Rough figures, taken from calculations and perturbed at random.

Going by approximate r2SCAN+rVV10, the work per unit area to separate the interface into two free surfaces for fcc Co(100) on trigonal Hf<sub>2</sub>N<sub>2</sub>S(01-11) (remark: this method failed a lab check: work of separation) should be 1.64 J/m².
For the work per unit area to separate the interface into two free surfaces of TaN(10-11) (P-6m2) on orthorhombic MoO<sub>3</sub>(100) (remark: this method failed a lab check: work of separation), approximate r2SCAN+rVV10 yields 4.27 J/m².
Using approximate r2SCAN+rVV10, we find that the work per unit area to separate the interface into two free surfaces for TiO<sub>2</sub>(100) (P4<sub>2</sub>/mnm) on rhombohedral Ba<sub>2</sub>PCl(10-14) is about 0.6 J/m².
We report the approximate r2SCAN+rVV10 work per unit area to separate the interface into two free surfaces for monoclinic Al<sub>2</sub>Ge<sub>2</sub>O<sub>7</sub>(100) on tetragonal Ca<sub>3</sub>BN<sub>3</sub>(110) as 1.58 J/m².
Using approximate r2SCAN+rVV10, we find that the work per unit area to separate the interface into two free surfaces for hexagonal Hf(0001) on tetragonal YSi<sub>2</sub>(001) is 4.0 J/m².
For a system consisting of cubic PbS(110) on zircon-type HfSiO<sub>4</sub>(100), the approximate r2SCAN+rVV10 work per unit area to separate the interface into two free surfaces is about 1.09 J/m².
Next is monoclinic Sr<sub>2</sub>B<sub>2</sub>O<sub>5</sub>(001) on palmierite-type Sr<sub>3</sub>V<sub>2</sub>O<sub>8</sub>(01-12), where approximate r2SCAN+rVV10 puts the work per unit area to separate the interface into two free surfaces at 1.35 J/m².
